{"formula": "Mg3TiO2(BO3)2", "sg": "P21/m", "xc": "ML-DFT-r2SCAN", "electron effective mass along c [m0]": 8.0}
{"formula": "Br3 Cl1 Mg1 Na2", "sg": "Immm, orthorhombic", "xc": "ML-r2SCAN+rVV10", "electron effective mass along c [m0]": 0.35}
{"formula": "Fr15Bi10I18Cl27", "sg": "P21/c", "xc": "ML-r2SCAN+rVV10", "electron effective mass along c [m0]": 0.87}
{"formula": "Br4 Ca8 N3 Sb1", "sg": "R-3m, rhombohedral", "xc": "ML-r2SCAN+rVV10", "electron effective mass along c [m0]": 0.54}
{"formula": "Na2ZnCO4", "sg": "I-4", "xc": "ML-DFT-r2SCAN", "electron effective mass along c [m0]": 0.53}
{"formula": "CaAl6Zn2Bi4O18", "sg": "C2/m", "xc": "ML-DFT-r2SCAN", "electron effective mass along c [m0]": 0.75}
{"formula": "Ga2 H8 Mg1", "sg": "I4_122, tetragonal", "xc": "ML-DFT-r2SCAN", "electron effective mass along c [m0]": 0.53}
{"formula": "F6 H4 N12", "sg": "C2/c, monoclinic", "xc": "ML-r2SCAN+rVV10", "electron effective mass along c [m0]": 7.2}